* Pd$_{5}$HgSe (P4/mmm, no. 123): ML-r²SCAN shear modulus 41.8 GPa